crystal	theory	remark	result
orthorhombic Cu3Sn(100)/orthorhombic YScO3(001)	ML-r2SCAN+rVV10	this method failed a lab check	work of separation 1.18 J/m²
tetragonal MgH2(100)/cubic AlSb(110) interface	ML-r2SCAN+rVV10 with HSE06 band edges	-	valence offset (film less substrate) -2.91 eV
F dissolved in Ag at 800 K	ML-r²SCAN	-	free energy of segregation to grain boundaries -0.59 eV
Fd-3m YPt2(100) on P-4m2 AlInAs2(001) [zincblende (100)]	ML-r2SCAN+rVV10 with HSE06 band edges	this method failed a lab check	electron barrier 0.54 eV